According to ML-r2SCAN+rVV10, amorphous NbLaO$_x$ (Nb:La = 88:12) (remark: a learned potential made the glass) has an E$_{form}$ of -2.96 eV/atom. According to ML-r2SCAN meta-GGA, CrPd$_6$Au$_5$ in No. 51 has an estimated E$_{gap}$ of 0.00 eV. According to ML-r2SCAN+rVV10, amorphous In$_{0.55}$Al$_{0.28}$Zn$_{0.17}$O$_x$ (remark: a learned potential made the glass) has a mass density ρ$_m$ of 5.74 g/cm3. According to ML-r2SCAN with hybrid band edges, amorphous Nd$_2$O$_3$/4H-SiC (remark: a learned potential made the glass; this method failed a lab check; 4f levels left out) has a conduction-band offset ΔE$_c$ (Nd$_2$O$_3$ relative to 4H-SiC) of -0.34 eV. At the ML-HSE06 hybrid DFT level, LaCuGa$_{11}$ in No. 8 shows an estimated E$_{gap}$ of 0.00 eV. According to ML-r2SCAN meta-GGA, RbNa2TlZnP2O9 in P63/m has a static relative permittivity of 9.2. At the ML-r2SCAN meta-GGA level, Dy$_3$Lu$_2$Se$_7$ in No. 71 shows a compression modulus of 71 GPa. At the ML-r2SCAN+rVV10 level, the (110) surface of La$_4$Cl$_6$O$_{19}$ in No. 197 shows a surface formation energy of 0.49 J/m2. At the ML-r2SCAN meta-GGA level, a neutral O vacancy in CoIrO3 in C2/c (O-rich) shows a ΔE$_f$ of 3.11 eV. According to ML-r2SCAN+D3, amorphous Ga–Ge–Te–Se (16 at.% Ga, 8 at.% Ge, 40 at.% Te and 36 at.% Se) (remark: a learned potential made the glass) has an E$_{form}$ of -0.19 eV/atom. According to ML-r2SCAN meta-GGA, amorphous Si-Mg-O-N (cation ratio Si:Mg = 50:50, N/(N+O) = 0.18) (remark: a learned potential made the glass) has an estimated gap with tail states of 3.43 eV. At the ML-DD-RSH-CAM level, a tantalum dopant on a tungsten site in silver ditungstate in No. 2 (remark: further charges may be stable) shows an acceptor ionization energy (-/0) of 1.19 eV. According to ML-r2SCAN+U, Mn2In4Fe5TcO18 in P21 has an estimated E$_{gap}$ of 1.01 eV. At the ML-DFT (PBEsol) level, Ba6Tl3Cu2Bi3Pt3 in F-43m shows a shear modulus of 19.6 GPa. At the ML-r2SCAN+rVV10 with HSE06 band edges level, a fcc Cu(111) contact to orthorhombic AgCu$_2$PS$_4$(010) (remark: this method failed a lab check) shows a Φ$_{Bn}$ of 1.41 eV. At the ML-HSE06 with spin–orbit coupling level, the junction between InGaAs (In fraction 0.1875) and Al$_{0.875}$Ga$_{0.125}$As$_{0.625}$Sb$_{0.375}$ on a (001) In$_{0.625}$Ga$_{0.375}$P substrate (remark: this method failed a lab check) shows a ΔE$_v$ (In$_{0.1875}$Ga$_{0.8125}$As relative to Al$_{0.875}$Ga$_{0.125}$As$_{0.625}$Sb$_{0.375}$) of -0.08 eV.